These calculated values have been blurred a little, so none is exact.

For Ge incorporated on the Si sublattice next to S incorporated on the C sublattice (GeSi–SC) in 4H-SiC, the E_b (neutral pair from neutral constituents, positive if bound) expected from approximate HSE06 is about -0.14 eV.
In the case of ZrNBr/ZrSe3 bilayer (remark: this method failed a lab check: barrier for holes), the ΔE_v (bottom layer relative to the top layer) from approximate r2SCAN+rVV10 with HSE06 band edges is 1.2 eV.
The intergranular segregation free energy for ruthenium containing dissolved strontium at 400 kelvin, according to approximate r2SCAN, is -1.0 eV.
If you need the E_b (Zn_Al^{1-} + Vac_Al^{2-} → (Zn_Al-Vac_Al)^{3-}, positive if bound) for Zn incorporated on the Al sublattice next to an Al vacancy defect (ZnAl–VAl) in sapphire (Al2O3) (remark: Zn_Al–v_Al can rearrange into a lower defect; v_Al can rearrange into a lower defect), approximate PBE0 gives -0.30 eV.
Q: What is the approximate r2SCAN (VASP, on a learned potential's structure, cutoff ev: 450, mesh ang: 32, semicore: True) segregation energy per point defect for a Σ9(114) tungsten grain boundary with silicon in interstice 1 and carbon in interstice 3? A: about -1.5 eV.
With approximate r2SCAN (VASP, relaxed), the ΔE_seg (bulk reference) for the arsenic impurity occupying germanium site 5 in plane 3, surrounded by 2 Ge and 2 Si, at an amorphous Ti0.50(Si,Ge)0.50 contact on Si0.5Ge0.5 (wide sample 7) is about -0.7 eV.
At the approximate r2SCAN level, the upper limit on E_mig for 3D diffusion for Li_i migration in YF3 (Pnma, orthorhombic, +1 charge state) is about 1.11 eV.
In approximate HSE06, the segregation energy from bulk InP associated with B_Al or B_In at the In0.5Al0.5As/InP(001) interface (2D concentration of 1.43×10¹⁴ atoms per cm²) is about -0.1 eV.
Checked the approximate HSE06 + spin-orbit coupling ΔE_c (second layer relative to the first layer) for In0.625Ga0.375As/In0.625Al0.125Ga0.25As on InAs0.5P0.5(001) and got 0.1 eV.
With the approximate r2SCAN functional, the solute segregation energy at the strongest trapping site for nickel containing dissolved indium at 550 kelvin works out to -1.03 eV.
